Estimates, from a fitted model

Columns: ML-estimated bulk modulus [GPa]; ML-estimated melting temperature [K]; ML-estimated total thermal conductivity [W/(m K)]; ML-estimated ΔH_f [eV/atom]; ML-estimated modulus of rigidity [GPa]
NiGeO3, 203, 1886, 9.7, -1.7, 95
MgHoO3 (Pnma), 158, 2141, 4.78, -3.4, 86
KRu4Sb12, 94, 1322, 2.36, -0.25, 46.8
InCr4NaO8, 179, 2130, 5.2, -2.3, 70
EuAgO2, 94, 1806, 4.19, -2.2, 29.3
indium selenide bromide (InSeBr) (P3m1), 21.2, 903, 1.76, -0.8, 10.8
Ni3Co3Tm2O9, 158, 1845, 3.77, -2.0, 68
BiLa2, 51, 1898, 4.36, -0.9, 26.4
Sr2.91Ca0.09MoNbO8.5, 85, 1777, 1.22, -3.0, 49.1
Mn1.64Sn2.36 (P63/mmc), 62, 962, 7.9, -0.09, 37.7
PdY2O5, 161, 2003, 4.05, -2.7, 68
TmS3, 55, 1395, 3.49, -1.5, 30.0